These calculated values have been blurred a little, so none is exact.

Result for YPt2 on GaN(0001) (remark: this method failed its lab check), approximate r²SCAN with HSE06 band edges level, electron barrier: 1.3 eV.
Question: For In(i) migration in orthorhombic N2OSi2 (1+ charge state), what is the migration barrier (along [0 0 1]) in approximate r2SCAN? Answer: 1.2 eV.
The approximate r²SCAN+rVV10 with HSE06 band edges result for the electron barrier of diniobium carbide (100) [Pnma] on a MgAl2C2(10-11) [P-3m1] substrate (remark: this method failed a lab check: a barrier's change between two metals on one substrate) is 1.9 eV.
The entry for the Ru grain boundary on (10-12) with interstitial hole 1 occupied by O records the approximate r²SCAN (Ansatz, on a learned potential's structure, mesh ang: 32) segregation energy per defect as about -2.0 eV.
Using approximate r2SCAN, we find that the top of the highest hop in which the guest moves for As migration by the vacancy mechanism in ZrN (Fm-3m, rock-salt, on N's site, paired with a vacancy of N) is about 3.85 eV.
The approximate r2SCAN data give the segregation energy at the deepest site for a solid solution of manganese in titanium at a temperature of 400 K as about 0.1 eV.
The valence offset (film less substrate) for P4mm PbTiO3(210) on P63/mmc SrAgP(10-10), according to approximate r²SCAN+rVV10 with HSE06 band edges, is about -2.33 eV.
The approximate PBE0 value of the binding energy (positive if they attract) (v_Ga(-2) + v_O(+2) → v_Ga–v_O(0)) for a vacancy of Ga next to a vacancy of O in β-Ga2O3 (C2/m) (remark: v_Ga–v_O can rearrange into a lower defect; the host may rearrange around v_Ga(-2); v_Ga can rearrange into a lower defect) is 3.65 eV.
The approximate r2SCAN result for the binding energy (positive if they attract) (As_B(+1) + H_i(-1) → As_B–H_i(0)) of the H–As complex (H(i)–As(B)) in cubic AsB (F-43m, #216) is 1.28 eV.
Method: approximate r2SCAN; property: partition energy (inside Al0.25Ga0.75N less inside GaN); structure: antimony substituted for nitrogen at the interface of Al0.25Ga0.75N grown on GaN(0001) (2.85×10¹⁴/cm²); value: 0.46 eV.
System: a bilayer with SiH on top of copper tungsten sulfide (remark: this method failed a lab check: barrier for holes); functional: approximate r²SCAN+rVV10 with HSE06 band edges; hole barrier from the lower sheet into the upper: -1.15 eV.
Estimated valence offset (film less substrate) for the InGaAs2(100) [P-4m2] [zincblende (110)]/titanium cobalt antimonide (110) [F-43m] heterointerface (approximate r²SCAN+rVV10 with HSE06 band edges): 0.85 eV.
Applied to the W–Ca complex (W(Hf)–Ca(Hf)) in monoclinic HfO2 (P2_1/c, #14) (remark: the host may rearrange around Ca_Hf–W_Hf(+2); the host may rearrange around Ca_Hf(0)), approximate HSE06 gives the binding energy (positive if they attract) (Ca_Hf(0) + W_Hf(+2) → Ca_Hf–W_Hf(+2)) as 0.21 eV.
The valence offset (film less substrate) that approximate r²SCAN+rVV10 with HSE06 band edges assigns to the germanium nitride (10-10) [P31c]/bismuth oxyselenide (103) [I4/mmm] heterointerface is -0.24 eV.
Density functional theory with approximate HSE06 puts the migration barrier (within the (0 1 0) plane) for Sb migration by the interstitial mechanism in HfZrO4 (Pc, ordered ferroelectric, charge +5) (remark: The r2SCAN search in the smaller supercell gave a path whose top lies 0.3 eV above this path's highest saddle in that same cell; In r2SCAN the search met a form with two or more host atoms on other elements' sites, 2.4 eV under the path's top) at 2.65 eV.
Based on approximate r2SCAN, the unrelaxed work of separation for the Ir3Ba/hafnium oxide interface (remark: a learned potential made the glass) is estimated at about 2.57 J/m².
